These calculated values have been blurred a little, so none is exact.

The predicted E$_c$(WSTe) - E$_c$(MoTeSe) for WSTe/MoTeSe bilayer, using approximate r²SCAN+rVV10 with HSE06 band edges, is 1.00 eV.
Estimated vacancy formation energy E$_f$ for Nb migration by the vacancy mechanism in Au (Fm-3m, fcc, on Au's site, paired with a vacancy of Au) (approximate r2SCAN): 0.30 eV.
Method: approximate HSE06; property: metastable E$_c$ − ε(4+/5+); structure: C on O's site next to Mg on Ga's site in β-Ga2O3 (C2/m) (remark: C_O–Mg_Ga(+5) has rearranged away from the named sites; C_O–Mg_Ga(+5) may not be converged; the host may rearrange around C_O–Mg_Ga(+5)); value: about 1.7 eV.
For In for Si in plane 3 (site 1, with 4 Si as neighbours) at a contact of amorphous Ti0.50Si0.50 on Si, sample 10, the change in electron Schottky barrier height expected from approximate r²SCAN (VASP, relaxed) is 0.28 eV.
If you need the binding energy ((In$_{Hf}$-F$_{i}$)$^{×}$ formed from In$_{Hf}^{×}$ + F$_{i}^{×}$, positive means attraction) for the In–F complex (In$_{Hf}$–F$_{i}$) in baddeleyite-type HfO$_2$ (remark: In_Hf–F_i(0) can rearrange into a lower defect; the host may rearrange around In_Hf–F_i(0); In_Hf–F_i can rearrange into a lower defect; the host may rearrange around F_i(0); F_i can rearrange into a lower defect), approximate r2SCAN gives about 1.49 eV.
For the ε(−/0) − E$_v$ for N on O's site next to a vacancy of O in rhombohedral LaAlO3 (R-3c), the approximate PBE0 value is about 4.03 eV.
In approximate r2SCAN, the lowest energy found at a separation of 4.61 Å relative to the nearest-neighbor pair (charge state -2) associated with the Zn–Zn complex (Zn$_{Ga}$–Zn$_{Ga}$) in InGaZnO$_4$ (No. 10, ordered alloy structure) is -0.1 eV.
